Surrogate-model predictions

Within ML-r2SCAN, the +3 state of interstitial Ga in LaAlO3 (R-3c) (rhombohedral) is found to have a migration energy of 1.01 eV. Interstitially diffusing Se [+2] in MgO (rock-salt) was studied in ML-estimated r2SCAN, where its migration enthalpy equals 0.97 eV. Cu on interstitial sites carrying total charge 0 in WSe2 (bulk 2H) was studied in surrogate r2SCAN, where its long-range migration barrier equals 0.7 eV. Within surrogate HSE06, H in interstitial configuration in charge state +1 in α-quartz SiO2 is found to have a rate-limiting migration barrier of 0.42 eV. Within ML-estimated HSE06, vacancy-assisted Zr on B sites (with V_B) [+1] in BAs (zinc-blende) is found to have an activation energy for migration of 4.01 eV. Within estimated HSE06, the As_O–V_O complex in charge state +1 in Y3Al5O12 (garnet) is found to have a hopping barrier for long-range diffusion of 2.55 eV. The interstitial O atom in charge state 0 in zinc-blende AlAs was studied in ML-r2SCAN, where its activation energy for migration equals 2.06 eV. Within estimated r2SCAN, N migration by the interstitial mechanism in GeO2 (P42/mnm) (rutile, charge +3) is found to have an energy barrier for diffusion (excluding formation) of 1.26 eV. Interstitial Ga atoms with charge +3 in LiTaO3 (R3c) (rhombohedral) was studied in ML-estimated HSE06, where its migration barrier equals 1.82 eV. Within ML-r2SCAN, the +3 state of mobile interstitial As in SrTiO3 (I4/mcm) (tetragonal) is found to have a migration barrier of 1.09 eV. C_i with charge -1 in GaAs (zinc-blende) was studied in ML-estimated r2SCAN, where its migration energy equals 0.91 eV. The Cd_Si-V_Si pair in the -2 charge state in Si (Fd-3m) (diamond-cubic) was studied in ML-predicted r2SCAN, where its diffusion barrier equals 1.84 eV.